Surrogate-model predictions

| Compound | Space group | Case | Functional | Remark | Transition level ε(+/0) measured from the VBM [eV] |
|---|---|---|---|---|---|
| monoclinic HfO2 | P21/c | Zr on Hf's site next to interstitial Co | ML-predicted HSE | shallow levels aren't counted | 4.05 |